Machine-learning estimates (not calculations)

Compound, Space group, Case, Method, Remark, Result
VTaO5, Pmn2_1, -, ML-r2SCAN+rVV10, -, modulus of elasticity 112 GPa
ZrSc2K2Te6, C2/m, -, ML-r2SCAN with spin–orbit coupling, -, conduction band spin splitting parameter α_c 0.0000 eV Å
Sc3Ag2Hf, P6/mmm, -, ML-r2SCAN, -, bulk modulus B 83 GPa
VCoNi3O5, Cm, -, ML-r2SCAN+U, -, mean atomic volume 9.76 A^3/atom
InZn3Ca4, I4/mmm, -, ML-r2SCAN, -, stiffness coefficient c44 35.3 GPa
Sr3SiGePt4, F-43m, -, ML-r2SCAN, -, bulk modulus B 85 GPa
C16H12FNO, P-1, -, ML-r2SCAN with spin–orbit coupling, -, r2SCAN band gap with spin-orbit coupling 2.76 eV
Ni5Pd4Co, P4/mmm, -, ML-r2SCAN, -, charge-current spin polarization P_j 39 %
Ge2PtS4, Fd-3m, -, ML-r2SCAN, -, imaginary part of the interband dielectric function at 1.25 eV 9.6
Ag2Ni3P4O14, P-1, -, ML-r2SCAN with spin–orbit coupling, -, r2SCAN band gap with spin-orbit coupling 2.64 eV
Ir2BiSbSe2, P2_1, evaluated at temperature T = 300 K, ML-r2SCAN, -, percent 4-phonon contribution to τ⁻¹ of heat-carrying phonons 2.57
Sn3Al6ScLa3Sr3O24, R-3c, -, ML-r2SCAN+rVV10, -, energy of cohesion 6.32 eV/atom
Sc4Po3Ir3PdRu, F-43m, -, ML-r2SCAN, -, energy of cohesion 5.28 eV/atom
ordered GaSb0.25P0.75, P-43m, -, ML-r2SCAN+rVV10 and r2SCAN, -, e⁻ polaron binding energy 5 meV
Y3Ge2Ga3, Cmcm, -, ML-r2SCAN, -, "ħω_p,min 2.60 eV"
InSc2SiSe4, P-3m1, -, ML-HSE06, -, estimated band gap including spin-orbit coupling 0.83 eV
Na2La2Zr2TeO10, P21/c, -, ML-HSE06, -, estimated band gap including spin-orbit coupling 3.57 eV
Pd3Ba8As, R-3m, -, ML-r2SCAN+rVV10, -, ratio of bulk modulus to shear modulus 2.39
ordered W0.5Mo0.5S2, P-3m1, "Ta substituting for Mo (Ta_Mo), in the growth limit that most favours this defect", ML-r2SCAN+rVV10 with HSE06 band edges, further charges may be stable, "formation energy (charge +1, Fermi level at VBM) 1.14 eV"
Y6Co2Cu, Immm, -, ML-r2SCAN, -, electrical resistivity times electron MFP 39.4 ×10⁻¹⁶ Ω m²
Al3Ti5P3, P3m1, -, ML-r2SCAN+rVV10, -, mean atomic volume 15.9 A^3/atom
Al4Ni5Ru, P4/mmm, -, ML-r2SCAN, -, largest magnetic moment from the spin density integrated over an atomic sphere 0.49 μB
NbSr2KO5, P2_1, -, ML-r2SCAN shifted to the HSE06 gap, -, "linear absorption coefficient (direct transitions, 589 nm) 0.0 per μm"
Rh15Ni5Fe4Ti12, Cm, -, ML-r2SCAN, -, resistivity–mean free path product along the worst axis 37.7 ×10⁻¹⁶ Ω m²